These notes report only estimates from a machine-learned model of what the named methods would give, not calculations or measurements. Some random noise has been added.

According to ML-r2SCAN, the work of separation after relaxation for Cr(110) bonded to YOF(0001) (rhombohedral oxyfluoride structure) with Cl at 12.1 atoms per nm² in between (remark: not checked against measurements) equals 0.1 J/m².
The ML-r2SCAN+rVV10 interfacial work of separation (both surfaces relaxed, impurity retained by the one that binds it more strongly) for Pd(111) deposited over H at 0.77 monolayer coverage on C-ended WC(0001) (tungsten carbide structure) (remark: this method has passed no lab check, and failed one on pairs that react) is 1.1 J/m2.
Within the ML-r2SCAN approximation, the separation energy per unit area (after relaxation, impurity kept on the side that minimizes the energy) for the Na(110)/LaAlO3(11-20) (rhombohedral perovskite structure) stack with Cl impurities at 1.4e15 cm⁻² between the layers (remark: not checked against measurements) takes the value 0.8 J/m².
According to ML-r2SCAN+rVV10, the relaxed separation work (lower of the values for leaving the impurity on the film or on the substrate) for a film of Nb(110) on Ta-ended tungsten carbide-type TaN(0001) with N at a coverage of 0.85 ML at the interface (remark: this method has passed no lab check, and failed one on pairs that react) equals 5.19 J/m².
With ML-r2SCAN+rVV10, the relaxed work of separation (impurity left on the energetically preferred surface) for the In(101)/TaN-ended ε-Fe2N-type Ta2N(11-21) junction incorporating 9.8 atoms/nm² of B (remark: this method has passed no lab check, and failed one on pairs that react) is about 2.0 J/m2.
For the interfacial work of separation (both surfaces relaxed, impurity retained by the one that binds it more strongly) of W(110)/SiO2(101) (α-cristobalite structure) with 13.5 atoms of H per square nanometre between film and substrate (remark: this method failed a lab check: a work of adhesion's change between two substrates), ML-r2SCAN+rVV10 yields about 0.4 J/m².
Here the interfacial work of separation (both surfaces relaxed, impurity retained by the one that binds it more strongly) for the Ag(001)/Ru-ended caesium chloride-type RuSi(111) interface with H at an areal density of 9.4 nm^-2 (remark: this method has passed no lab check, and failed one on pairs that react) is given by ML-r2SCAN+rVV10 as 2.03 J/m².
The work of adhesion (energy per area to part the interface into relaxed surfaces, leaving the impurity where the energy is lower) that ML-r2SCAN assigns to the interface between Ag(111) and RuO2(110) (rutile structure) containing O at a coverage of 0.93 ML (remark: not checked against measurements) is about 1.36 J/m².
If ML-r2SCAN+rVV10 is used for Au(001) on β-YF3-type YF3(111) with Cl at an areal density of 1.7 nm^-2 trapped beneath the film (remark: this method failed a lab check: a work of adhesion's change between two substrates), the resulting work of separation is 0.46 J/m2.
The ML-r2SCAN+rVV10 functional places the relaxed work of separation (impurity left on the energetically preferred surface) for the In(101)/tungsten carbide-type TaN(10-10) boundary decorated with H at 10.7 atoms per nm² (remark: this method has passed no lab check, and failed one on pairs that react) at 0.4 J/m².
